Neural-network predictions for known or invented materials (not first-principles results):

Calculations on Mn on Ge's site in Y4GeO8 [Pnma] with ML-DFT-HSE06 (remark: further charges may be stable) yield a transition level above valence band (0/-1) of 1.95 eV.
With ML-DFT-HSE06, we obtain for LaNaO6Pt2 [#31] a predicted band gap of 1.91 eV.